Properties predicted by machine learning for possibly hypothetical materials:

Within ML-r²SCAN with HSE06's shift, melt-quenched amorphous SiYCaOxNy (Si:Y:Ca = 70:18:12, O:N = 64:36) (remark: a learned potential made the glass; this method failed a lab check) is found to have an estimated E_Tauc of 4.97 eV.
melt-quenched amorphous Bi0.41Ge0.4Sc0.19O1.7 was studied in ML-r²SCAN with HSE06's shift (remark: a learned potential made the glass; this method failed a lab check), where its estimated E_Tauc equals 3.93 eV.